Estimates, from a fitted model

Columns: ML-estimated band gap [eV]; ML-estimated Debye characteristic temperature [K]; ML-estimated high-frequency permittivity; ML-estimated hardness H [GPa]; ML-estimated total thermal conductivity [W/(cm K)]
CdCeRbS3, 2.62, 210, 4.2, 1.68, 0.0120
AlP0.4As0.6, 2.14, 431, 7.8, 6.6, 0.312
Li0.1Zn0.9O, 3.31, 425, 3.6, 4.73, 0.136
K3As2B, 1.96, 181, 4.6, 1.32, 0.0160
HgAgAsSe3, 1.44, 147, 10, 1.06, 0.00345
Ga2Ag2GeSe6, 1.96, 202, 7.2, 2.77, 0.0056
Sn0.8Ti0.2O2, 3.71, 581, 4.4, 11.2, 0.163
TbRbSe4, 1.69, 203, 6.9, 1.85, 0.0106